Estimates, from a fitted model

Columns: ML-estimated elastic constant C44 [gigapascals]; ML-estimated Debye characteristic temperature [kelvin]
Bi4KCs2Br9Cl6, 7.0 118
CrNiBe, 104 559
VTiMo, 51 375
KCl0.08Br0.92, 5.3 173
GeI, 12.8 147
VAu, 94 283
KCsF2, 9.3 230
Fe0.79Mn0.21, 128 435
Zn7Mo3, 82 392
NiMoIrSi, 125 282
Mo0.95Nb0.05, 108 448
Cu2.8312Ag0.118Si0.9088Be0.142, 65 372
Ce0.9La0.1O1.97, 60 447
Ge2Rh2Au, 47.7 262
PdCa3Cl8, 11.2 227
PdB2, 102 489
Y1.3La0.7O3, 66 432
NiCuCo, 93 408
PtZnO3, 57 371
La1.8Sr0.2CuO4, 71 421
BiAgK2Cl6, 7.8 169
InCoY, 53 285
NiTlCl3, 9.1 177
Mo3Sb6.38Te0.62, 68 284
Sn6Mg6Tb, 24.9 252
V2.91Zr0.09Ge (Pm-3n, No. 223), 71 466
Ni3Ge7, 47.2 341
MgYSi, 60 417
Al0.8Co6.32W0.704V0.176 (Pm-3m, No. 221), 160 450
NbVGeH15C24, 5.6 276
P5N6, 41.3 593
Fe1.57Ti0.43O3, 70 567